Neural-network predictions for known or invented materials (not first-principles results).

Compound, Symmetry, System, Theory, Remark, Result
trigonal Be3Ga2Co(11-20) slab, No. 164, -, ML-r2SCAN, -, surface energy 1.26 J/m2
orthorhombic La2NHCl2, No. 72, H-site O, "an ML model of the study of a defect (r2SCAN, against HSE06's band edges)", further charges may be stable, "defect's formation energy in mid-gap, under the growth that favours it 0.50 eV"
trigonal CaSeO3, No. 162, -, ML-r2SCAN, -, bulk modulus 52 GPa
P-6m2 WN(0001) on P63/mmc BaAgP(10-10), -, -, ML-r2SCAN+rVV10 with HSE06 band edges, this method failed a lab check, electron barrier 0.75 eV
rhombohedral ordered CdSe0.25S0.75, No. 160, Se-site F, ML-HSE06, further charges may be stable, transition level above valence band (+1/0) 1.69 eV
amorphous Si56Nb44 oxide, -, -, ML-r2SCAN+rVV10, a learned potential made the glass, density 3.08 g/cm³
orthorhombic InBiBa2S5, No. 36, S-site O, ML-HSE06, further charges may be stable, transition level above valence band (0/-1) 2.40 eV
monoclinic Cr4Si3B, No. 8, -, ML-r2SCAN, -, shear modulus 135 GPa
monoclinic Sc2TeS2, No. 9, -, ML-HSE06+D3, -, estimated band gap 1.45 eV
junction between GaP0.625As0.375 and Al0.75Ga0.25As0.875P0.125 on a (001) GaAs substrate, -, -, ML-HSE06+SOC, this method failed a lab check, electron barrier from the first layer into the second -0.05 eV
tetragonal NbSc2SbF13, No. 139, -, ML-HSE06, -, estimated band gap 2.27 eV
tetragonal Ga2Nb5Sb(001) slab, No. 140, -, an ML model of the study of adsorption in HSE06 (starting from r2SCAN+rVV10's structures), -, adsorption energy of S by HSE06 -3.75 eV